Machine-learning estimates for real and hypothetical materials (not calculations)

rhombohedral MnSbF2 in #166 | ML-DFT-HSE06 | predicted band gap 0.00 eV